Estimates, from a fitted model

For each compound: ML-estimated energy gap [electronvolts]; ML-estimated bulk modulus [GPa]; ML-estimated shear modulus μ [GPa]; ML-estimated atomic volume [Å³ per atom]
Br5InRb2 | 3.53 12 6.0 35.3
RbGePS5 | 3.00 19 11.2 26.2
ScV0.96Co0.04O4 | 3.18 170 48.4 11.83
RbIO | 2.35 15 7.3 31.4
K3Sm(SbS4)2 | 2.08 20 10.5 28.5
Cs3Lu2Cl9 | 7.20 19 10.0 31.6
Bi1.95Cr0.05Se3 | 0.38 39 18.5 28.2
GaClO | 5.08 32 21.2 18.45
Ca3Sn2.47Bi0.53Se8 | 1.33 39 17.6 27.2
AsCl5 | 3.05 7.6 4.42 28.9
Ge0.969Ga0.0049Au0.0211Mo0.005O2 | 4.32 90 47.4 12.43
AlVSe0.2Te1.8O8 | 2.88 48 39.8 13.07
Ho2CN2O2 | 4.73 130 33.3 13.83
Sr10Ti4Cu3Si3O15 | 0.91 100 59 15.11
Ba3Ag2(SiSe4)2 | 2.48 40 18.9 27.3
Y2Zn2O5 | 4.17 140 57 13.22